Estimates for ideal, clean interfaces

rutile-type ruthenium dioxide (100) on an orthorhombic calcium sulfate (100) substrate
functional: ML-r2SCAN+rVV10
remark: this method failed a lab check: work of separation
work of separation W_sep: 0.38 J m⁻²

cubic YIr2(111) on a trigonal BaMg2Sb2(0001) substrate
functional: ML-r2SCAN+rVV10
remark: this method failed a lab check: work of separation
work of separation W_sep: 2.48 J m⁻²

orthorhombic dinickel silicide (100) on an antifluorite dirhodium phosphide (100) substrate
functional: ML-r2SCAN+rVV10
work of separation W_sep: 4.69 J m⁻²

trigonal erbium oxyselenide (01-11) on an orthorhombic dicalcium germanide (001) substrate
functional: ML-r2SCAN+rVV10
work of separation W_sep: 0.92 J m⁻²

tetragonal Ba2Nb5O9(001) on a hexagonal yttrium disilicide (11-20) substrate
functional: ML-r2SCAN+rVV10
work of separation W_sep: 1.23 J m⁻²

L12 NbRh3(100) on a hexagonal AuSn(0001) substrate
functional: ML-r2SCAN+rVV10
work of separation W_sep: 3.38 J m⁻²

I-43d Sc4C3(110) on Pm-3m K3OI(110)
functional: ML-r2SCAN+rVV10
work of separation W_sep: 1.21 J m⁻²

cubic thorium mononitride (111) on an orthorhombic copper antimony disulfide (001) substrate
functional: ML-r2SCAN+rVV10
remark: this method failed a lab check: work of separation
work of separation W_sep: 3.58 J m⁻²